{"compound": "Cd(10-10)/1L-BiOI junction", "method": "ML-r2SCAN+rVV10 with HSE06 band edges", "remark": "this method failed a lab check", "n-type barrier height [eV]": -0.4}